A fitted model's guesses for real and hypothetical materials

| compound | space group | method | estimated band gap [eV] |
|---|---|---|---|
| BaSn(SO4)2 | P-3, #147 | ML-HSE | 5.21 |